These calculated values have been blurred a little, so none is exact.

The approximate r2SCAN+rVV10 with HSE06 band edges value of the CBO (ZrS3 − WSi2N4) for ZrS3/WSi2N4 bilayer is about -1.57 eV.
Note that the approximate HSE06 + spin-orbit coupling VBO (In0.875Al0.125As0.8125P0.1875 − In0.6875Al0.3125As) for In0.875Al0.125As0.8125P0.1875/Al0.3125In0.6875As grown on GaAs0.25Sb0.75(001) is about 0.16 eV.
Using approximate HSE06, we find that the E(solute at interface) − E(solute in bulk GaN) for the Be-on-Ga or Be-on-In substitutional defect at the interface of In0.25Ga0.75N on (0001) GaN (2.85×10¹⁴/cm²) is -0.33 eV.
Approximate r2SCAN+rVV10 with HSE06 band edges predicts the VBO (GaS − InOBr) for InOBr/GaS bilayer (remark: this method failed a lab check: barrier for holes) to be about 1.4 eV.
[approximate r2SCAN] The solute-vacancy binding energy (positive when binding is favorable) for diffusion of W-site Pt via W vacancies in bcc W (Im-3m) is about 0.74 eV.
If you need the binding energy (positive if bound) for Ti_In^+1 + V_In^-3 ⇌ (Ti_In-V_In)^-2 for Ti at the In position complexed with an In vacancy in bixbyite In2O3 (Ia-3), approximate HSE06 gives 1.86 eV.
The approximate PBE0 functional places the binding energy (positive if bound) for Li_Zn^-1 + V_In^-3 ⇌ (Li_Zn-V_In)^-4 for Li at the Zn position complexed with an In vacancy in GaInO4Zn (P2/m, compositionally ordered alloy) (remark: Li_Zn–v_In(-4) may not be converged; Li_Zn–v_In can rearrange into a lower defect) at about -1.4 eV.
Approximate r2SCAN | N at the O position complexed with Ti at the Hf position in HfO4Zr (Pc, compositionally ordered alloy) | binding energy (positive if bound) for N_O^-1 + Ti_Hf^-2 ⇌ (N_O-Ti_Hf)^-3 | about -0.52 eV
The approximate r2SCAN+rVV10 with HSE06 band edges Schottky barrier height for holes for rhombohedral InSe(0001) covered by PdCoO2(01-15) (remark: this method failed a lab check: a barrier's change between two metals on one substrate) is 0.77 eV.
For InSb/Ga0.1875In0.8125Sb grown on InSb(001) (remark: a layer has next to no gap), approximate HSE06 + spin-orbit coupling gives the VBO (InSb − In0.8125Ga0.1875Sb) as about 0.00 eV.
Entry for an O antisite on the N site complexed with H at an interstitial site in sinoite (N2OSi2): approximate HSE06 metastable (+1/0) thermodynamic transition level below the conduction band edge = 5.81 eV.
Checked the approximate r2SCAN ΔE relative to the closest pair (lowest found, q = +1, d = 4.17 Å) for Ga on Al's site next to Si on Al's site in θ-Al2O3 (C2/m) and got -0.14 eV.
In approximate HSE06, the binding energy (positive if bound) for neutral defects associated with P on N's site next to Si on Ga's site in wurtzite GaN (P63mc) is -0.29 eV.
Our approximate r2SCAN (Ansatz, relaxing) estimate of the segregation energy per defect for a Σ3(111) grain boundary in iridium with carbon segregated to interstitial site 1, in a 2-fold cell is -1.16 eV.
